At the ML-r2SCAN+rVV10 with HSE06 band edges level, Ni(001) on Li2O(110) (antifluorite structure) shows an n-type Schottky barrier of 3.47 eV.
According to ML-r2SCAN meta-GGA, the (011) surface of Ba2UNpO6 (P-1) has a surface energy γ of 0.87 J/m2.
According to ML-r2SCAN+rVV10, lanthanum aluminum tungsten oxynitride glass (La0.9Al0.06W0.04O1.424N0.091) (remark: a learned potential made the glass) has a ΔE_f of -3.46 eV/atom.
According to ML-r2SCAN meta-GGA, a (102) slab of ZnIn2SnP4 (I-42m, no. 121) has an ionisation energy of 5.37 eV.
According to ML-r2SCAN+D3, Ba3Ta2O7 (P-62m, no. 189) has a shear elastic modulus of 58 GPa.
At the ML-r2SCAN+rVV10 level, amorphous Cu74Mg26 oxynitride with 68% N (remark: a learned potential made the glass) shows a density ρ of 4.80 g/cm^3.
According to an ML model of the study of a defect (r2SCAN, against HSE06's band edges), an Al_Ti center in SrTiO3 (I4/mcm, no. 140) (remark: further charges may be stable) has an E_form (mid-gap Fermi level, growth conditions favoring the defect) of -0.15 eV.
At the ML-HSE06 hybrid DFT level, NiMo2SbO8 (C2/c, no. 15) shows an electronic dielectric constant of 5.94.
At the ML-r2SCAN meta-GGA level, amorphous As40Y32Al28 oxide (remark: a learned potential made the glass) shows a formation energy E_f of -2.87 eV/atom.
According to ML-r2SCAN meta-GGA, a (11-20) slab of Li8AlN (P3m1, no. 156) has a WF of 2.98 eV.
According to ML-r2SCAN meta-GGA, V10Ge6Si (P4/mmm, no. 123) has a bulk modulus B of 153 GPa.
At the ML-r2SCAN+U level, the Ba_O + O_Ba antisite pair in Han purple (BaCuSi2O6) (I41/acd, no. 142) (charge: 0) shows a formation energy of a pair of neighbouring anti-site defects of 7.43 eV.